Estimated by a model fitted to DFT

At the ML-estimated r2SCAN+rVV10 level, a film of Li(110) on CaSnO3(001) (orthorhombic perovskite structure) (remark: this method failed a lab check: a work of adhesion's change between two substrates) shows a W_sep of 3.05 J m-2.
At the ML-estimated r2SCAN+rVV10 level, P-3m1 Mg3Sb2(0001) on R-3m YOF(01-12) shows a W_sep of 1 J m-2.
According to ML-estimated r2SCAN+rVV10, trigonal PtSe2(0001) deposited on orthorhombic CaTi2O4(001) has a W_sep of 1.29 J m-2.
According to ML-estimated r2SCAN+rVV10, a film of Os(0001) on MgAl2O4(001) (spinel structure) (remark: this method failed a lab check: a work of adhesion's change between two substrates) has a W_sep of 0.9 J m-2.